Q: What does ML-r²SCAN+U give for Ca3Mn2S7 (space group Cmc21)?
A: The estimated band-gap deformation potential dE_g/d ln V is -0.2 eV.

Q: What does ML-r2SCAN meta-GGA give for Ni3Sn2H12PbF6 (space group P-1)?
A: The estimated band-gap deformation potential dE_g/d ln V is 1.5 eV.

Q: What does ML-r2SCAN meta-GGA give for potassium disilicate (space group C2/m)?
A: The estimated band-gap deformation potential dE_g/d ln V is -4.2 eV.

Q: What does ML-r2SCAN meta-GGA give for Zn2O7 (space group C2/m)?
A: The estimated band-gap deformation potential dE_g/d ln V is 0.5 eV.